Machine-learning estimates, not calculations

Crystal	Space group	System	Method	Remark	Result
HfO2	-	C(O) diffusing via V(O) carrying total charge -2, monoclinic	ML-estimated r2SCAN	-	migration barrier 3.24 eV
tetragonal SrTiO3	I4/mcm	Ba on Sr's site next to Ge on Sr's site	estimated HSE06	shallow levels aren't counted	+2/0 thermodynamic level below the CBM 1.09 eV
rutile GeO2	-	Sr_Ge–V_Ge pair, q = -6	ML-predicted HSE06	-	migration barrier 2.59 eV
cuprite Cu2O	-	interstitial Co atom [+1]	ML-HSE06	-	kinetic barrier to long-range diffusion 0.68 eV
wurtzite BeO	-	nearest-neighbor pair of substitutional Si on the O sublattice and a Ge_Be substitution	ML-predicted HSE06	shallow levels aren't counted	energy of the +8/+6 transition above the valence band top 0.27 eV
monoclinic ZrO2	-	In substituting for Zr paired with La at a Zr site	ML-HSE06	shallow levels aren't counted	thermodynamic +1/0 level above the valence band 0.41 eV
wurtzite AlN	-	one W atom in place of a host Al atom and a single Ga atom replacing Al on neighbouring sites	surrogate HSE06	shallow levels aren't counted	+2/+1 transition level relative to the CBM (downward) 3.1 eV
CuAu-I ordered InGaAs2	P-4m2	Cl on the As site paired with an As vacancy, an ordered alloy	ML-HSE06	-	complex binding energy with E_F at the conduction band's bottom 0.32 eV